Q: What does ML-r2SCAN+rVV10 give for non-crystalline Hf–Nb–O (26.5 at.% Hf, 5.8 at.% Nb and 67.6 at.% O) (remark: a learned potential made the glass)?
A: The density ρ is 8.55 g/cm³.

Task: estimate the ML-r2SCAN+rVV10 result for non-crystalline Si–La–Mg–O (22.3 at.% Si, 9.1 at.% La, 5.1 at.% Mg and 63.4 at.% O) (remark: a learned potential made the glass).
Answer: density ρ 3.68 g/cm³

Q: What does ML-r2SCAN give for a-CoAlSi (atomic ratio Co:Al:Si = 55:26:19) (remark: a learned potential made the glass)?
A: The density ρ is 6.41 g/cm³.

Task: estimate the ML-r2SCAN+rVV10 result for amorphous La87Si5Ir4Zr4 oxide (remark: a learned potential made the glass).
Answer: density ρ 6.19 g/cm³

Q: What does ML-r2SCAN+rVV10 give for non-crystalline SnTe (atomic ratio Sn:Te = 55:45) (remark: a learned potential made the glass)?
A: The density ρ is 5.94 g/cm³.

Task: estimate the ML-r2SCAN+rVV10 result for amorphous Si44Zr30Li26 oxide (remark: a learned potential made the glass).
Answer: density ρ 3.34 g/cm³

Task: estimate the ML-r2SCAN result for a-FeCoZrSi (atomic ratio Fe:Co:Zr:Si = 51:35:5:9) (remark: a learned potential made the glass).
Answer: density ρ 7.70 g/cm³

Task: estimate the ML-r2SCAN+rVV10 result for non-crystalline Si–Sn–Nb–O (23.3 at.% Si, 6.6 at.% Sn, 3 at.% Nb and 67.2 at.% O) (remark: a learned potential made the glass).
Answer: density ρ 3.11 g/cm³

Q: What does ML-r2SCAN+rVV10 give for non-crystalline Y–B–O–N (30.6 at.% Y, 10.2 at.% B, 55 at.% O and 4.1 at.% N) (remark: a learned potential made the glass)?
A: The density ρ is 4.68 g/cm³.

Task: estimate the ML-r2SCAN+rVV10 result for non-crystalline Al–B–Si–La–O (17 at.% Al, 9.6 at.% B, 7.3 at.% Si, 4.6 at.% La and 61.5 at.% O) (remark: a learned potential made the glass).
Answer: density ρ 3.19 g/cm³

Task: estimate the ML-r2SCAN+rVV10 result for non-crystalline Ta–Bi–Ba–O (20.5 at.% Ta, 6.6 at.% Bi, 5.9 at.% Ba and 67 at.% O) (remark: a learned potential made the glass).
Answer: density ρ 7.56 g/cm³

Task: estimate the ML-r2SCAN+rVV10 result for non-crystalline Al–Y–O–N (42.3 at.% Al, 1.3 at.% Y, 38.3 at.% O and 18 at.% N) (remark: a learned potential made the glass).
Answer: density ρ 3.18 g/cm³